Output of a DFT surrogate for possibly hypothetical materials (not simulated directly)

HfTiCSb (P-3m1), (01-11) surface / ML-DFT (r2SCAN) / surface energy 1.27 J/m²
Ga₂O₃ (C2/m), H interstitial / an ML model of the study of a defect (r²SCAN, against HSE06's band edges) (remark: further charges may be stable) / defect's formation energy in mid-gap, under the growth that favours it -0.04 eV
AuGaSiO₅ (P1), at 300 kelvin / ML-DFT (r2SCAN) / isotopically pure lattice thermal conductivity 7.9 W/(m K)
CuNiSbS₃ (P2₁2₁2₁), Ni-on-Cu antisite / ML-r²SCAN with HSE06 band edges (remark: further charges may be stable) / transition level above valence band (0/-1) 1.12 eV
tetragonal ThSiO₄(110) with a cubic NaCl(100) overlayer / ML-r²SCAN+rVV10 (remark: this method failed a lab check) / work of separation 0.50 J/m²
Ba₂CaWO₆(101̄) surface (C2/m) / ML-DFT (r2SCAN) / ionization potential 5.36 eV
La₉Sr₄Ca₂ (P3̄m1) / ML-DFT (r2SCAN) / bulk modulus 18.4 GPa
amorphous titanium tantalum zinc oxide (Ti₀.₇₂Ta₀.₁₈Zn₀.₁O₁.₉₉) / ML-r²SCAN+rVV10 (remark: a learned potential made the glass) / Young's modulus 114 GPa
a-La₁₈.₅Si₁₆Mg₇.₆O₃₈.₈N₁₉.₁ / ML-DFT (r2SCAN) (remark: a learned potential made the glass) / formation energy -2.62 eV/atom
BiAl3Nb12O36 (Cm) / ML-r²SCANh / predicted band gap 3.46 eV
GaSb/Mg₀.₇Hf₀.₃O₁.₃ interface / ML-r²SCAN with hybrid band edges (remark: a learned potential made the glass; this method failed a lab check) / electron barrier 2.22 eV
GaAs₁₋ₓPₓ (x = 0.1875)/AlₓGa₁₋ₓAs (x = 0.0625) interface, pseudomorphic on InP(001) / ML-HSE06 + SOC (remark: this method failed a lab check) / hole barrier from the first layer into the second 0.01 eV
As9H24Br2N2O (P-1) / ML-r²SCAN+rVV10 / predicted band gap 2.64 eV
HgAlP (I2₁2₁2₁) / ML-hybrid DFT (HSE06) / predicted band gap 0.37 eV
Ba₂TeO₃ (P2₁/c) / ML-DFT (r2SCAN) / mean electron effective mass 1.14 electron masses
β-AlIn0.25Ga0.75O3/β-AlGaO3 on β-AlIn0.25Ga0.75O3(−201) / an ML model of a dielectric-dependent hybrid + SOC (remark: this method failed a lab check) / hole barrier from the first layer into the second 0.16 eV